ML-r²SCAN + spin-orbit coupling gives CdInTeAt2 in P2/m a conduction spin splitting of 0.0 meV. ML-r²SCAN + spin-orbit coupling predicts that Y2MgSnO6 in R-3 has a conduction spin splitting of 0.0 meV. ML-r²SCAN + spin-orbit coupling predicts that Th2MoO4(AsO4)2 in C2/c has a conduction spin splitting of 0.0 meV. ML-r²SCAN + spin-orbit coupling predicts that C22H25NO5S in P1 has a conduction spin splitting of 0.0 meV. ML-r²SCAN + spin-orbit coupling predicts that Sn6H11Cl3O3 in P2_1 has a conduction spin splitting of 16.6 meV. ML-r²SCAN + spin-orbit coupling gives TlBi2TaO7 in Imma a conduction spin splitting of 0.0 meV. ML-r²SCAN + spin-orbit coupling gives FrXeF7 in P2_13 a conduction spin splitting of 20.1 meV. ML-r²SCAN + spin-orbit coupling predicts that FrRb4At5 in Immm has a conduction spin splitting of 0.0 meV. ML-r²SCAN + spin-orbit coupling gives AcBN2 in P-1 a conduction spin splitting of 0.0 meV. ML-r²SCAN + spin-orbit coupling predicts that (PO2)BF4 in Cm has a conduction spin splitting of 0.0 meV. ML-r²SCAN + spin-orbit coupling predicts that Al2SiP6 in C2/c has a conduction spin splitting of 0.0 meV. ML-r²SCAN + spin-orbit coupling gives Sr6LaN5 in P6_3/mcm a conduction spin splitting of 0.0 meV. ML-r²SCAN + spin-orbit coupling predicts that NaMo3O4(PO4)3 in P-1 has a conduction spin splitting of 0.0 meV. ML-r²SCAN + spin-orbit coupling predicts that Mg4InGaO7 in P6_3/mmc has a conduction spin splitting of 0.0 meV. ML-r²SCAN + spin-orbit coupling gives C17H40F8O10 in P4/mmm a conduction spin splitting of 0.0 meV. ML-r²SCAN + spin-orbit coupling gives C16H38I2Ta4O2 in P-1 a conduction spin splitting of 0.0 meV. ML-r²SCAN + spin-orbit coupling gives KTlP2O7 in P2_1 a conduction spin splitting of 0.0 meV. ML-r²SCAN + spin-orbit coupling gives NaSr4Sb3O12 in P21/c a conduction spin splitting of 0.0 meV. ML-r²SCAN + spin-orbit coupling predicts that Na2SeO3 in Ima2 has a conduction spin splitting of 0.7 meV. ML-r²SCAN + spin-orbit coupling predicts that AcGaHfO5 in C2/c has a conduction spin splitting of 0.0 meV. ML-r²SCAN + spin-orbit coupling gives C13H10Cl2O3 in P-1 a conduction spin splitting of 0.0 meV. ML-r²SCAN + spin-orbit coupling gives C10H12N2O in P-1 a conduction spin splitting of 0.0 meV. ML-r²SCAN + spin-orbit coupling predicts that C8H7BaAlO5 in P-1 has a conduction spin splitting of 0.0 meV. ML-r²SCAN + spin-orbit coupling gives YCuSnTe2Se in Cmcm a conduction spin splitting of 0.0 meV.